Estimates for ideal, clean interfaces

tetragonal AuI(001) with a cubic Ir(111) overlayer
functional: estimated r2SCAN+rVV10
remark: this method failed a lab check: work of separation
work of separation per unit area: 0.68 J m⁻²

rhombohedral KTbS2(10-14) with a hexagonal MoSe2(0001) overlayer
functional: estimated r2SCAN+rVV10
work of separation per unit area: 0.28 J m⁻²

C2/m Ta2Te3(20-1) on Pnma Sr3SiO(100)
functional: estimated r2SCAN+rVV10
remark: this method failed a lab check: work of separation
work of separation per unit area: 0.99 J m⁻²

tetragonal FeGa3(101) with a TiO2(100) (P4_2/mnm) overlayer
functional: estimated r2SCAN+rVV10
work of separation per unit area: 1.17 J m⁻²

rhombohedral BiI3(0001) with a rhombohedral YI3(0001) overlayer
functional: estimated r2SCAN+rVV10
work of separation per unit area: 0.2 J m⁻²

monoclinic TaSb2(10-1) with a hexagonal WC(10-10) overlayer
functional: estimated r2SCAN+rVV10
work of separation per unit area: 1.83 J m⁻²

orthorhombic FeSe2(101) with a rhombohedral LaCuO2(01-12) overlayer
functional: estimated r2SCAN+rVV10
work of separation per unit area: 0.58 J m⁻²

hexagonal YSF(0001) with a cubic Ta(110) overlayer
functional: estimated r2SCAN+rVV10
remark: this method failed a lab check: work of separation
work of separation per unit area: 1.07 J m⁻²

cubic ThNiSn(110) with a cubic HfRu(100) overlayer
functional: estimated r2SCAN+rVV10
remark: this method failed a lab check: work of separation
work of separation per unit area: 3.81 J m⁻²

cubic CoS2(100) with a cubic YSe(100) overlayer
functional: estimated r2SCAN+rVV10
work of separation per unit area: 2.47 J m⁻²

orthorhombic ZrSi2(010) with a rhombohedral Ti2O3(01-12) overlayer
functional: estimated r2SCAN+rVV10
work of separation per unit area: 3.16 J m⁻²

cubic Al(111) with a tetragonal Pt2Si(101) overlayer
functional: estimated r2SCAN+rVV10
work of separation per unit area: 2.92 J m⁻²

P21212 Pd7Se4(010) on F-43m InP(110)
functional: estimated r2SCAN+rVV10
remark: this method failed a lab check: work of separation
work of separation per unit area: 1.49 J m⁻²

cubic YP(100) with a cubic Sc3InN(100) overlayer
functional: estimated r2SCAN+rVV10
work of separation per unit area: 1.51 J m⁻²

P42/mnm CrO2(101) on R-3m NaTmS2(10-14)
functional: estimated r2SCAN+rVV10
remark: this method failed a lab check: work of separation
work of separation per unit area: 1.06 J m⁻²

I41/amd YSi2(103) on Pmn21 Cu3AsS4(110)
functional: estimated r2SCAN+rVV10
remark: this method failed a lab check: work of separation
work of separation per unit area: 1.31 J m⁻²

Fm-3m Au(100) on I-42m Cu2ZnGeS4(110)
functional: estimated r2SCAN+rVV10
remark: this method failed a lab check: work of separation
work of separation per unit area: 1.02 J m⁻²

monoclinic MgWO4(010) with a hexagonal MgB2(10-11) overlayer
functional: estimated r2SCAN+rVV10
remark: this method failed a lab check: work of separation
work of separation per unit area: 0.78 J m⁻²

hexagonal CaIn2P2(10-10) with an orthorhombic BaZnF4(010) overlayer
functional: estimated r2SCAN+rVV10
work of separation per unit area: 0.44 J m⁻²

cubic TaC(100) with a monoclinic NbTe2(10-1) overlayer
functional: estimated r2SCAN+rVV10
work of separation per unit area: 0.72 J m⁻²

Hf(0001) on WSi2(101) (molybdenum disilicide structure)
functional: estimated r2SCAN+rVV10
remark: this method has passed no lab check, and failed one on pairs that react
interface separation energy: 4.21 J m⁻²

orthorhombic Ba2ZnAs2(010) with a hexagonal AuSn(10-11) overlayer
functional: estimated r2SCAN+rVV10
remark: this method failed a lab check: work of separation
work of separation per unit area: 1.16 J m⁻²

cubic MgAg(100) with a cubic Co2MnSi(111) overlayer
functional: estimated r2SCAN+rVV10
work of separation per unit area: 2.93 J m⁻²

TiSi(110) (FeB structure) covered by Nb(110)
functional: estimated r2SCAN+rVV10
remark: this method has passed no lab check, and failed one on pairs that react
interface separation energy: 3.46 J m⁻²

P4/nmm TaMoN(001) on P63/mmc Sm(0001)
functional: estimated r2SCAN+rVV10
work of separation per unit area: 2.39 J m⁻²

C2/m CuAl(001) on P63/mmc Tb(10-11)
functional: estimated r2SCAN+rVV10
work of separation per unit area: 3.07 J m⁻²

cubic Sc3InN(100) with a hexagonal NbN(10-12) overlayer
functional: estimated r2SCAN+rVV10
work of separation per unit area: 3.59 J m⁻²

tetragonal ScVO4(101) with a cubic NiSi2(110) overlayer
functional: estimated r2SCAN+rVV10
remark: this method failed a lab check: work of separation
work of separation per unit area: 0.64 J m⁻²

tetragonal WSi2(001) with a hexagonal PtSb(10-11) overlayer
functional: estimated r2SCAN+rVV10
work of separation per unit area: 2.86 J m⁻²

hexagonal Tc(10-10) with a cubic ZrRu(100) overlayer
functional: estimated r2SCAN+rVV10
work of separation per unit area: 4.6 J m⁻²

orthorhombic SrGa2Te4(110) with a trigonal HfSe2(0001) overlayer
functional: estimated r2SCAN+rVV10
work of separation per unit area: 0.22 J m⁻²

orthorhombic ScGe(111) with a cubic ZrN(100) overlayer
functional: estimated r2SCAN+rVV10
work of separation per unit area: 1.91 J m⁻²